Estimates from a network trained on simulations for materials that may not exist (not calculations)

ML-r2SCAN+rVV10 run on tetragonal Mo5Ir4Tc4Br2F4 in #139 finished: ΔE_f = -0.84 eV per atom
ML-r²SCAN run on orthorhombic TmNiGe2 in #38, nickel–thulium anti-site defect pair, charge: 0 finished: energy cost of swapping two nearby atoms = 3.88 eV
ML-r²SCAN run on Mo3Sb–a-Al2O3 interface (remark: a learned potential made the glass; this method failed a lab check) finished: metal gate effective work function = 4.26 eV
ML-r²SCAN run on triclinic BaAl2SiS6 in #1 finished: clamped-ion dielectric permittivity ε(∞) = 4.69
ML-r2SCAN+rVV10 run on trigonal BiScS2 in #156 finished: ΔE_f = -1.39 eV per atom
ML-HSE06 run on triclinic Zn2SnP2Te in #2 finished: predicted band gap = 1.35 eV
ML-r2SCAN, quasi-harmonic to first order run on tetragonal Li3MnO3 in #136 finished: average linear CTE at room temperature (r2SCAN) = 17.2 ×10⁻⁶ K⁻¹
ML-r²SCAN run on largely disordered ScV–a-Al2O3 interface (remark: a learned potential made the glass) finished: unrelaxed W_sep = 4.48 J m⁻²